# A fitted model's guesses for materials that may not exist

Calculations on SrCoOS (Cmc2<sub>1</sub>) with ML-r2SCAN yield a refractive index of 2.26.
Calculations on Rb<sub>2</sub>CoBr<sub>4</sub> (P2<sub>1</sub>/m) with ML-r2SCAN+U+rVV10 and HSE06 yield a refractive index of 1.666.
With ML-HSE06, we obtain for CaVSi<sub>2</sub>S<sub>6</sub> (P31c) a refractive index of 2.25.
Calculations on CsFe(SO<sub>4</sub>)<sub>2</sub> (P-3) with ML-r2SCAN+U and HSE06 yield a refractive index of 1.653.
With ML-r2SCAN+U and HSE06, we obtain for HfVO<sub>4</sub> (P2/c) a refractive index of 2.30.
Calculations on Na3LiSiGeN4 (P-1) with ML-r2SCAN, of the electrons alone, at long wavelengths yield a refractive index of 1.97.
With ML-HSE06, we obtain for gadolinium orthogallate (R-3c) a refractive index of 2.05.
With ML-r2SCAN+U and HSE06, we obtain for Ba<sub>3</sub>Ti<sub>13</sub>Sn<sub>2</sub>O<sub>31</sub> (P-3m1) a refractive index of 2.21.